{"formula": "Sr2Te3SeO10", "sg": "C2", "xc": "ML-r2SCAN", "energy of formation [eV/atom]": -1.65}
{"formula": "monolayer ZrNCl contacted by Zn(10-10)", "xc": "ML-r2SCAN+rVV10", "unrelaxed work of separation [J/m²]": 0.29}
{"formula": "trigonal Ca2Ga2Se2S3", "sg": "P-3m1, #164", "xc": "ML-r2SCAN+rVV10", "remark": "without LO-TO splitting", "top optical phonon [cm-1]": 448}
{"formula": "trigonal KNbBi2O6(10-10) slab", "sg": "P-3m1, #164", "xc": "ML-r2SCAN", "ionization energy [eV]": 4.96}
{"formula": "interface between crystalline Hf3VN4 and SiO2", "xc": "ML-r2SCAN", "remark": "a learned potential made the glass; this method failed a lab check", "effective work function [eV]": 4.71}
{"formula": "bilayer V2CsS2", "xc": "ML-r2SCAN+rVV10", "remark": "this method failed a lab check", "work of separation [J/m²]": 0.320}
{"formula": "Mg3In2Ga4Se12", "sg": "P21/c", "xc": "ML-r2SCAN, averaged at 300 K, over all directions", "mean hole mass [mₑ]": 2.11}
{"formula": "orthorhombic Hf2Al5SiGe4", "sg": "Cmmm, #65", "xc": "ML-r2SCAN", "predicted band gap [eV]": 0.00}
{"formula": "SrY2PtO6", "sg": "P21/c", "xc": "ML-r2SCAN", "mean electron mass [m_e]": 3.5}
{"formula": "monoclinic Sm2Sc2Ga2Sn2O11", "sg": "P21/c, #14", "xc": "ML-r2SCAN", "hole mass [m_e]": 2.07}
{"formula": "Y2Hf3N4", "sg": "P-3m1", "case": "(0001) surface", "xc": "an ML model of the study of adsorption in HSE06 (starting from r2SCAN's structures)", "adsorption energy of O by HSE06 [eV]": -3.19}
{"formula": "tetragonal Ce4ThO10", "sg": "I4/m, #87", "xc": "ML-B3LYP", "electronic permittivity": 5.43}
{"formula": "Ni2B7", "sg": "Pbam", "case": "B and Ni on each other's sites, charge: 0", "xc": "ML-r2SCAN", "energy to exchange two nearby atoms [eV]": 2.31}
{"formula": "amorphous InZnLaOx (In:Zn:La = 53:37:10)", "xc": "ML-r2SCAN+rVV10", "remark": "a learned potential made the glass", "Young's modulus [GPa]": 99}
{"formula": "monoclinic InSb3Se6", "sg": "P21/m, #11", "xc": "ML-r2SCAN+rVV10", "energy of formation [eV/atom]": -0.36}
{"formula": "monolayer PbI2 contacted by HfSiS", "xc": "ML-r2SCAN+rVV10", "unrelaxed work of separation [J/m²]": 0.23}
{"formula": "CuPt4S8", "sg": "R-3m", "xc": "ML-r2SCAN", "bulk modulus [GPa]": 66}
{"formula": "amorphous Te77Ti23 oxide", "xc": "ML-r2SCAN", "remark": "a learned potential made the glass", "static dielectric constant": 24.2}
{"formula": "Cmcm TiSi2(021) on R-3m LaSb5O12(10-14)", "xc": "ML-r2SCAN+rVV10 with HSE06 band edges", "remark": "this method failed a lab check", "electron barrier [eV]": 1.15}
{"formula": "monoclinic K4WS5", "sg": "P21, #4", "xc": "ML-evGW0", "predicted band gap [eV]": 2.44}
{"formula": "junction between In0.125Al0.6875Ga0.1875As and Ge grown on GaAs(001)", "xc": "ML-HSE06 + spin-orbit coupling", "remark": "this method failed a lab check", "electron barrier from the first layer into the second [eV]": -0.18}
{"formula": "hexagonal Zr3AlC2(10-10) slab", "sg": "P63/mmc, #194", "xc": "an ML model of the study of adsorption in HSE06+D4 (starting from r2SCAN's structures)", "adsorption energy of H by HSE06+D4 [eV]": -1.05}
{"formula": "orthorhombic Zn2Ge3O8", "sg": "Pmn21, #31", "xc": "ML-r2SCAN", "shear modulus [GPa]": 80}
{"formula": "trigonal Cs3Mg3Cu12O13", "sg": "P-3m1, #164", "xc": "ML-r2SCAN", "bulk modulus [GPa]": 60}
{"formula": "rhombohedral Ba7MgAs4F4", "sg": "R-3m, #166", "xc": "ML-r2SCAN", "mean electron mass [m_e]": 0.57}
{"formula": "P-3m1 ZrS2(0001) on P63/m Si3N4(0001)", "xc": "ML-r2SCAN+rVV10 with HSE06 band edges", "valence offset (film less substrate) [eV]": -0.55}
{"formula": "Ba2P2S7–AlGaAs2 interface", "xc": "ML-r2SCAN with hybrid band edges", "remark": "a learned potential made the glass; this method failed a lab check", "electron barrier [eV]": 1.21}
{"formula": "orthorhombic HfOCo(001) slab", "sg": "Pnma, #62", "xc": "ML-r2SCAN", "work function [eV]": 3.74}
{"formula": "monoclinic Ga2SeS2", "sg": "Cc, #9", "xc": "ML-PBEsol", "predicted band gap [eV]": 1.50}
{"formula": "tetragonal ZnCr12In8Pd13", "sg": "P4/mmm, #123", "xc": "ML-r2SCAN", "bulk modulus [GPa]": 127}
{"formula": "monoclinic Ca3Y4Sc2O12", "sg": "C2/c, #15", "xc": "ML-r2SCAN", "electronic permittivity by r2SCAN": 3.75}
{"formula": "triclinic Ca2Ta2O7", "sg": "P-1, #2", "case": "Ca_Ta–Ta_Ca double antisite, charge: 0", "xc": "ML-r2SCAN", "energy to exchange two nearby atoms [eV]": 2.90}